Within ML-DFT-r2SCAN, GdHfPt2SnBi (P-4m2, #115) is found to have a bulk modulus B of 120 GPa.